Approximate values: calculated results with some random noise added.

In the approximate r2SCAN description of the C–vacancy pair moving on the O sublattice in wurtzite BeO (q = -2) (remark: At the highest saddle the closed shell isn't the lowest electronic state), the highest TS energy among impurity hops is 5.1 eV.
As for a C dopant on a N site (CN) in sinoite (Si<sub>2</sub>N<sub>2</sub>O), the (0/-1) defect level above the top of the valence band with approximate HSE06 comes out at 2.76 eV.
As for CaPtO<sub>3</sub>(010) (Cmcm)/WS<sub>2</sub>(0001) (P6<sub>3</sub>/mmc), the W<sub>sep</sub> with approximate r2SCAN+rVV10 comes out at 0.99 J/m^2.
Result for interfacial Zn occupying Al or Ga lattice sites in the AlN/GaN(0001) heterostructure (2.85×10¹⁴ per cm²), approximate r2SCAN level, ΔE<sub>seg</sub> (AlN bulk → interface): -0.3 eV.
The short answer is that the approximate HSE06 binding energy for neutral defects (positive means attraction) for a La dopant on a Zr site adjacent to an Al dopant on a Hf site (LaZr–AlHf) in ordered Hf<sub>0.5</sub>Zr<sub>0.5</sub>O<sub>2</sub> (Pc, #7, an ordered alloy) (remark: Al_Hf–La_Zr(0) can rearrange into a lower defect; the host may rearrange around Al_Hf–La_Zr(0); Al_Hf–La_Zr can rearrange into a lower defect) is 1.87 eV.
The approximate r2SCAN functional places the E(Ge site, 1st atomic layer of Ge) − E(main interface site) for an interstitial bromine impurity at the film-substrate interface of GaAs on Ge(110) (1.46×10¹⁴ per cm²) (remark: another sort of site lies lower) at about -0.3 eV.
The approximate r2SCAN (VASP, relaxed) value of the segregation energy relative to the bulk for substitutional Sn on Si site 1 of plane 5, with 4 Si nearest neighbors, in sample 3 of an amorphous Mo<sub>0.33</sub>Si<sub>0.67</sub> contact to Si is about 0.10 eV.
We consider monolayer MoS<sub>2</sub> on a ZrTe<sub>2</sub> electrode, for which the approximate r2SCAN+rVV10 unrelaxed W<sub>sep</sub> is about 0.55 J/m^2.
When the P–vacancy pair moving on the As sublattice in zinc-blende BAs (q = +1) (remark: r2SCAN's barrier changed by +0.53 eV from the smaller supercell to the larger, so it may not be converged in the cell's size; The final single points moved r2SCAN's barrier by -0.16 eV, so it depends on the k-points, or on which electronic state a run finds; In r2SCAN the search met a form with two or more host atoms on other elements' sites, 4.3 eV under the path's top; In r2SCAN a state with 2 unpaired electrons is lower at the lowest form or the saddle, and no path was calculated in it) is treated with approximate r2SCAN, the migration barrier in all three dimensions is 5.57 eV.
Based on approximate r2SCAN (VASP, relaxed, force limit: 0.01, spin orbit: False), the segregation energy relative to the bulk for the Sb dopant occupying Si site 3 in plane 1 of an amorphous Ti<sub>0.62</sub>Si<sub>0.38</sub> contact to Si (4 Ti and 3 Si nearest neighbors, sample 2) is estimated at -0.42 eV.
In the case of In<sub>0.125</sub>Ga<sub>0.875</sub>Sb/Al<sub>0.375</sub>Ga<sub>0.625</sub>Sb, strained to GaSb (001), the conduction band lineup (Al<sub>0.375</sub>Ga<sub>0.625</sub>Sb measured from In<sub>0.125</sub>Ga<sub>0.875</sub>Sb) from approximate HSE06 with spin–orbit coupling is 0.59 eV.
This section concerns a Σ11(113) grain boundary in Cu with C in hole 1 and S for its roomy atom, whose mean segregation energy ΔE<sub>seg</sub> per point defect in approximate r2SCAN (Ansatz, relaxing) is about -0.5 eV.
